Estimates from a network trained on simulations for possibly hypothetical materials (not calculations):

Ca2TeSe [Pmmn] / ML-r2SCAN+rVV10 / ΔH_f: -2.11 eV/atom
Li2SrO2 [P21/c] / ML-r2SCAN+rVV10 / ΔH_f: -2.35 eV/atom
Y₂Au₂Sn [P4/mbm] / ML-GGA-PBEsol / ΔH_f: -0.88 eV/atom
ZnZr₄N₃ [P6₃/mmc] / ML-r2SCANh / ΔH_f: -1.52 eV/atom
La₂Cr₇Cu₇Rh₇ [R3] / ML-r²SCAN / ΔH_f: -0.13 eV/atom
Zr₁₆Ga₃GeBr₄N₈ [P2/c] / ML-r²SCAN / ΔH_f: -1.39 eV/atom
Hf₅Mg₃TiN₈ [P6₃/mmc] / ML-r²SCAN / ΔH_f: -1.68 eV/atom
SrCaZnF6 [P1] / ML-HSEsol / ΔH_f: -3.57 eV/atom
Pd₃Pt₂Ag₂ [Pc] / ML-r²SCAN / ΔH_f: -0.03 eV/atom
Gd₂TiO₅ [Cmc2₁] / ML-r2SCAN+rVV10 / ΔH_f: -3.69 eV/atom
YVO4 [Pnna] / ML-r2SCAN+rVV10 / ΔH_f: -3.26 eV/atom
KMgBO3 [P213] / ML-r2SCAN+rVV10 / ΔH_f: -2.65 eV/atom